Estimated by a model fitted to DFT

film of hexagonal Ti₃Se₄(101̄0) on tetragonal Nb₃Si₂(100) by surrogate r²SCAN+rVV10 => ideal work of separation (W_sep) 2.6 J/m^2
film of cubic LaPb₃(100) on cubic ZrC(100) by surrogate r²SCAN+rVV10 => ideal work of separation (W_sep) 2.1 J/m^2
film of tetragonal CoPt(101) on cubic ZnSe(111)B by surrogate r²SCAN+rVV10 (remark: this method failed a lab check: work of separation) => ideal work of separation (W_sep) 1.3 J/m^2
film of tetragonal Pt₂Si(112) on cubic Laves phase MgCu₂(110) by surrogate r²SCAN+rVV10 => ideal work of separation (W_sep) 3.3 J/m^2
film of cubic NbC(100) on tetragonal Pt₂Si(112) by surrogate r²SCAN+rVV10 => ideal work of separation (W_sep) 2 J/m^2
Fm-3m NdS(100) on Pm-3m CuAu3(111) by surrogate r²SCAN+rVV10 => ideal work of separation (W_sep) 1.7 J/m^2
film of bcc Cr(110) on tetragonal AgAlSe₂(101) by surrogate r²SCAN+rVV10 (remark: this method failed a lab check: work of separation) => ideal work of separation (W_sep) 1.9 J/m^2
film of orthorhombic VB(010) on orthorhombic V₂B₃(111) by surrogate r²SCAN+rVV10 => ideal work of separation (W_sep) 5 J/m^2
film of cubic Pd₃Sn(111) on tetragonal La₂Pd₂O₅(100) by surrogate r²SCAN+rVV10 (remark: this method failed a lab check: work of separation) => ideal work of separation (W_sep) 1.1 J/m^2
film of fcc Cu(110) on tetragonal BaMoO₄(112) by surrogate r²SCAN+rVV10 (remark: this method failed a lab check: work of separation) => ideal work of separation (W_sep) 0.8 J/m^2
film of tetragonal CuGaS₂(101) on orthorhombic KO(110) by surrogate r²SCAN+rVV10 => ideal work of separation (W_sep) 0.7 J/m^2
Fm-3m Ag(110) on I4/mmm La2BiO2(101) by surrogate r²SCAN+rVV10 => ideal work of separation (W_sep) 1.2 J/m^2
film of orthorhombic MoGe₂(001) on NaCl-type ThP(100) by surrogate r²SCAN+rVV10 => ideal work of separation (W_sep) 2 J/m^2
film of ferroelectric orthorhombic HfO₂(100) on polar orthorhombic ZrO₂(110) by surrogate r²SCAN+rVV10 => ideal work of separation (W_sep) 2.4 J/m^2
Fm-3m RbBr(100) on R-3m Cs2O(0001) by surrogate r²SCAN+rVV10 => ideal work of separation (W_sep) 0.2 J/m^2
Pm-3m YbIn(110) on Fm-3m Cs2PbCl6(110) by surrogate r²SCAN+rVV10 (remark: this method failed a lab check: work of separation) => ideal work of separation (W_sep) 1.9 J/m^2
R-3m MgB9N(0001) on Cmc21 Mg2PN3(100) by surrogate r²SCAN+rVV10 => ideal work of separation (W_sep) 1.4 J/m^2
P-31c Ti6O(0001) on R-3c Ga2O3(0001) by surrogate r²SCAN+rVV10 (remark: this method failed a lab check: work of separation) => ideal work of separation (W_sep) 3.1 J/m^2
film of hexagonal Nb₅N₆(101̄0) on orthorhombic HfSi(210) by surrogate r²SCAN+rVV10 => ideal work of separation (W_sep) 3.3 J/m^2
film of hexagonal Tm(0001) on α-Ti₂Se(010) by surrogate r²SCAN+rVV10 => ideal work of separation (W_sep) 3.1 J/m^2
film of trigonal MgAl₂C₂(101̄1) on cubic RbCl(100) by surrogate r²SCAN+rVV10 => ideal work of separation (W_sep) 0.3 J/m^2
film of CdI2-type PdTe₂(0001) on tetragonal Ba₂ZrO₄(001) by surrogate r²SCAN+rVV10 (remark: this method failed a lab check: work of separation) => ideal work of separation (W_sep) 0.5 J/m^2
Ca(111) on a Ta-terminated TaN(101̄1) (tungsten carbide structure) substrate by surrogate r²SCAN+rVV10 (remark: this method has passed no lab check, and failed one on pairs that react) => separation work 2.3 J/m^2
TiAl(101) on OsO2(110) (rutile structure) by surrogate r²SCAN+rVV10 (remark: this method has passed no lab check, and failed one on pairs that react) => separation work 4.2 J/m^2